Formula, Space group, System, Theory, Remark, Result
SrLaPtP2, C2/m, (110)-oriented surface, ML-r2SCAN, -, r²SCAN adsorption energy of H -0.40 eV
Ca2Pt(PO4)2, C2/m, -, ML-HSE06, -, electronic part of the relative permittivity (ε_el) 2.94
PbZrO3–SrHf0.25Zr0.75O3 heterointerface on a (001) SrTiO3 substrate, -, -, an ML model of a dielectric-dependent hybrid + spin-orbit coupling, this method failed a lab check, band offset VBM(PbZrO3) − VBM(SrZr0.75Hf0.25O3) 1.35 eV
LiCaPO4 (lithium calcium orthophosphate), P31c, -, ML-r2SCAN, -, ε(0) 7.5
Cu2GaAlTe4, I-4, Mg_Ga, ML-HSE06, further charges may be stable, ε(-/0) − E_v 0.03 eV
O-terminated diamond (111)/Mg2Er interface, -, -, ML-r2SCAN, -, interfacial energy σ -6.24 J/m^2
LiAlB4, Pbam, (211)-oriented surface, ML-r2SCAN, -, E_surf 1.77 J/m^2
Pd (111) on TeO2 (100), -, -, ML-r2SCAN+rVV10 with HSE06 band edges, -, electron Schottky barrier 2.15 eV